{"compound": "Ca2La2Si2Au3N3", "space_group": "Cm", "method": "ML-r2SCAN meta-GGA", "bulk modulus [GPa]": 91}
{"compound": "film of cubic LiBr(100) on orthorhombic AuSn4(010)", "method": "ML-r2SCAN+rVV10", "remark": "this method failed a lab check", "work of separation [J/m²]": 0.31}
{"compound": "K4Pd2Se3S", "space_group": "P21/m", "method": "ML-r2SCAN meta-GGA", "mean electron mass [m_e]": 0.81}
{"compound": "Rb4SiTe4", "space_group": "P42/nmc", "method": "ML-HSE06 hybrid DFT", "electronic permittivity": 3.95}
{"compound": "Ga3AuAs2P2(114) slab", "space_group": "P-4m2", "method": "an ML model of the study of adsorption in HSE06+D4 (starting from r2SCAN's structures)", "adsorption energy of S by HSE06+D4 [eV]": -0.50}
{"compound": "Co", "space_group": "Fm-3m", "system": "As as a dilute alloying solute", "method": "ML-r2SCAN meta-GGA", "heat of solution from its element [eV]": 0.03}
{"compound": "LaZn3Au", "space_group": "P21/m", "system": "(201) surface", "method": "ML-r2SCAN meta-GGA", "work function [eV]": 3.61}
{"compound": "Fe3Sc", "space_group": "P63/mmc", "method": "ML-r2SCAN+rVV10", "energy of formation [eV/atom]": -0.06}
{"compound": "SnAg(110) slab", "space_group": "Cmcm", "method": "ML-r2SCAN meta-GGA", "surface energy [J/m2]": 0.54}
{"compound": "ZrTi16Mg15N32", "space_group": "P-4m2", "method": "ML-r2SCAN meta-GGA", "bulk modulus [GPa]": 224}
{"compound": "Ca6ZrAg2", "space_group": "Immm", "method": "ML-r2SCAN meta-GGA", "estimated band gap [eV]": 0.00}
{"compound": "HgIn2Al2S9(10-17) slab", "space_group": "R3", "system": "from the bulk band edges", "method": "ML-HSE06 hybrid DFT", "ionization energy [eV]": 6.53}
{"compound": "Na21In8As14P", "space_group": "P-421m", "system": "temperature: 300", "method": "ML-r2SCAN+rVV10", "mean lattice thermal conductivity with one isotope of each element at 300 K by the Boltzmann equation in r2SCAN [W/(m K)]": 0.80}
{"compound": "KGa(SO4)2", "space_group": "C2/m", "system": "(20-3) surface", "method": "ML-r2SCAN+rVV10", "ionization energy [eV]": 7.88}
{"compound": "BaNaZrCu2AgSe5", "space_group": "Cc", "method": "ML-r2SCAN meta-GGA", "energy of formation [eV/atom]": -1.10}
{"compound": "Ti2RhMn2S8", "space_group": "C2/m", "method": "ML-r2SCAN meta-GGA", "energy of formation [eV/atom]": -1.13}
{"compound": "Na15CaIn4O9F11", "space_group": "R3m", "method": "ML-HSE06 hybrid DFT", "electronic permittivity": 2.49}
{"compound": "NaCuBeSnS4", "space_group": "P21/c", "method": "ML-r2SCAN meta-GGA", "energy of formation [eV/atom]": -0.80}
{"compound": "Sc7Ge4", "space_group": "P3m1", "method": "ML-r2SCAN meta-GGA", "phonon-limited resistivity at 300 K [μΩ cm]": 138}
{"compound": "La2In3Al", "space_group": "Fmmm", "system": "(011) surface", "method": "ML-RPBE", "adsorption energy of CH3 by RPBE [eV]": 0.55}
{"compound": "C6P", "space_group": "Pmna", "method": "ML-r2SCAN meta-GGA", "shear modulus [GPa]": 82}
{"compound": "U2Re2C3", "space_group": "C2/m", "method": "ML-GGA-PBEsol", "bulk modulus [GPa]": 241}
{"compound": "crystalline YN on amorphous Al2O3", "method": "ML-r2SCAN meta-GGA", "remark": "a learned potential made the glass", "unrelaxed work of separation [J/m²]": 2.12}
{"compound": "InCuP2Se6", "space_group": "P-31c", "method": "ML-r2SCAN+rVV10", "shear modulus [GPa]": 16.6}
{"compound": "Mg3La/Ge(111) Schottky junction", "method": "ML-r2SCAN with HSE06 band edges", "remark": "this method failed a lab check", "electron barrier [eV]": 0.45}
{"compound": "Cd11Ca3", "space_group": "Immm", "method": "ML-r2SCAN meta-GGA", "plasma energy in r2SCAN [eV]": 4.67}
{"compound": "Zn2SrGe2", "space_group": "I4/mmm", "method": "ML-r2SCAN meta-GGA", "remark": "without LO-TO splitting", "top optical phonon [cm-1]": 221}
{"compound": "PtAg2As2S6", "space_group": "C2/c", "system": "at 300 K", "method": "ML-r2SCAN+rVV10", "isotopically pure lattice thermal conductivity [W/(m K)]": 1.18}
{"compound": "MgCoTi6", "space_group": "Pm-3", "method": "ML-r2SCAN meta-GGA", "plasma frequency [eV]": 2.16}
{"compound": "TiLi2Ba3Ge2O11", "space_group": "Pmma", "system": "at 300 K", "method": "ML-r2SCAN meta-GGA", "isotopically pure lattice thermal conductivity [W/(m K)]": 1.87}
{"compound": "Rh6NiMo5", "space_group": "Immm", "method": "ML-r2SCAN meta-GGA", "estimated band gap [eV]": 0.00}
{"compound": "amorphous Zr67Ta28Si5 oxide", "method": "ML-r2SCAN+rVV10", "remark": "a learned potential made the glass", "formation energy [eV/atom]": -3.43}